{"formula": "ZrTaN", "sg": "P4/nmm", "case": "N vacancy hopping, path: the easiest", "xc": "ML-r2SCAN on a learned potential's paths", "migration barrier [eV]": 2.5}